| compound | functional | mass per unit volume [g/cm³] |
|---|---|---|
| melt-quenched amorphous 36.5Ta2O5·22.2Al2O3·41.3SiO2 | an ML model of a learned potential | 4.7 |
| melt-quenched amorphous Ge48Sb12S40 | an ML model of a learned potential | 4.1 |
| melt-quenched amorphous Ta0.64La0.36O1.692N0.299 | an ML model of a learned potential | 6.1 |
| melt-quenched amorphous Ge23Sb32Se17S28 | an ML model of a learned potential | 4.5 |
| melt-quenched amorphous Ga9Sb19Se13S59 | an ML model of a learned potential | 3.7 |
| melt-quenched amorphous 35.5La2O3·58.2SiO2·6.4Al2O3 | an ML model of a learned potential | 4.6 |
| melt-quenched amorphous 66SiO2·34TiO2 | an ML model of a learned potential | 2.6 |
| melt-quenched amorphous Se58S42 | an ML model of a learned potential | 3.2 |
| melt-quenched amorphous 81SiO2·19TiO2 | an ML model of a learned potential | 2.3 |
| melt-quenched amorphous 33.1Y2O3·52.9SiO2·14Ta2O5 | an ML model of a learned potential | 4.8 |
| melt-quenched amorphous Ge16Te29S55 | an ML model of a learned potential | 3.6 |
| melt-quenched amorphous Si0.98Ti0.02O1.381N0.413 | an ML model of a learned potential | 2.5 |